A fitted model's guesses for known or invented materials

monoclinic InZrF7 (P21/c) was studied in ML-r2SCAN, where its total (electronic + ionic) dielectric constant equals 8.1.